A fitted model's guesses for materials that may not exist (not simulated directly):

Formula & Space group & Method & Hole mass [m_e] \\
\hline
Mg3CdI6O19 & Ibca & ML-r²SCAN & 6 \\